Machine-learning estimates for possibly hypothetical materials

| Crystal | Space group | System | Method | Result |
|---|---|---|---|---|
| InTiGa2 | P4/mmm | (110) surface | ML-r2SCAN meta-GGA | E_vac − E_F 4.17 eV |
| ScTaO4 | P-421m | - | ML-r2SCAN meta-GGA | average linear thermal expansion coefficient at 300 K 4.1 ×10⁻⁶ K⁻¹ |
| a-Si-Al-O-N (cation ratio Si:Al = 58:42, N/(N+O) = 0.28) | - | - | an ML model of a learned potential | density 2.71 g/cc |
| Cs2NaIn3GaP5 | Pna2_1 | - | ML-r2SCAN+rVV10 | estimated energy gap 1.33 eV |